Rough figures, taken from calculations and perturbed at random.

For a system consisting of H diffusing interstitially in yttrium fluoride (Pnma, orthorhombic, charge state +1), the approximate hybrid DFT (HSE06) migration barrier in the (0 1 0) plane is 0.29 eV.
Approximate DFT (r2SCAN) puts the minimum energy found with respect to the nearest pair for charge -3 and defect–defect distance 3.84 Å for the C_O–La_Hf pair in baddeleyite-type hafnium oxide at -0.65 eV.
Our approximate r2SCAN+rVV10 with HSE06 band edges estimate of the valence-band edge of LuN above that of MnSe for a Fm-3m LuN (100)/Fm-3m MnSe (100) stack is 0.07 eV.
[approximate DFT (r2SCAN)] The solute-vacancy binding energy (positive = attractive) for the Ag–vacancy pair moving on the Ta sublattice in tantalum (Im-3m, bcc) is about 0.22 eV.
For reference, the approximate r2SCAN+rVV10 with HSE06 band edges conduction-band edge of PtSeS above that of PbFI for 1L-PtSeS/1L-PbFI is -0.6 eV.
Here the valence-band edge of InP above that of In0.6875Al0.3125As0.875P0.125 for InP/In0.6875Al0.3125As0.875P0.125 on InP(001) is given by approximate HSE06 with spin–orbit coupling as -0.24 eV.
For a system consisting of MgTe0.1875Se0.8125/ZnTe, strained to CdS0.0625Se0.9375 (001), the approximate HSE06 with spin–orbit coupling conduction-band edge of ZnTe above that of MgSe0.8125Te0.1875 is 0.2 eV.
Note that the approximate hybrid DFT (HSE06) relative energy (Ga site in bulk-like GaAs vs. main interface site) for Be substituting for Al or Ga at the Al0.5Ga0.5As/GaAs(001) interface (impurity sheet density 1.56×10¹⁴ cm⁻²) is about 0.0 eV.
Checked the approximate hybrid DFT (HSE06) binding energy of the complex (positive means attraction) for neutral pair from neutral constituents for the Be_Ga–Zn_Ga pair in gallium antimonide-I and got about 0.05 eV.
For a system consisting of the Nb3Ga/Ga2AsSb (110) interface (remark: this method failed its lab check), the approximate r2SCAN with HSE06 band edges n-SBH is 0.1 eV.
For the S_O–V_O pair in monoclinic gallium oxide, approximate hybrid DFT (HSE06) gives the metastable (4+/3+) level relative to the valence band maximum as 2.53 eV.
System: Pb on ZnO(0001) (remark: this method failed its lab check); functional: approximate r2SCAN with HSE06 band edges; n-SBH: -0.39 eV.
The approximate r2SCAN with HSE06 band edges result for the p-SBH of HfSi on CdTe(001) (remark: this method failed a lab check: a barrier's change between two contacts on one III–V crystal; this method failed a lab check: a barrier's change between two nitrides or other such compounds on Si or Ge) is about 0.24 eV.
Method: approximate DFT (r2SCAN); property: free energy of grain boundary segregation; structure: the Si impurity in Ag at T = 550 K; value: -0.36 eV.
With the approximate hybrid DFT (HSE06) functional, the binding energy of the complex (positive means attraction) for neutral pair from neutral constituents for the W_In–Zr_In pair in bixbyite indium oxide (Ia-3) works out to -0.74 eV.
For B on Ge's site next to Sn on Ge's site in zinc-blende SiGe (F-43m, an ordered alloy) (remark: B_Ge–Sn_Ge(-1) can rearrange into a lower defect; Sn_Ge(0) can rearrange into a lower defect), we find the approximate hybrid DFT (HSE06) binding energy of the complex (positive means attraction) for neutral pair from neutral constituents to be about -0.10 eV.
According to approximate r2SCAN+rVV10 with HSE06 band edges, the conduction-band edge of MgF2 above that of MgTa2O6 for a P42/mnm MgF2 (100)/P42/mnm MgTa2O6 (100) stack equals about 3.10 eV.
We consider 1L-WTe2/1L-PtTe2, for which the approximate r2SCAN+rVV10 with HSE06 band edges conduction-band edge of WTe2 above that of PtTe2 is -0.05 eV.
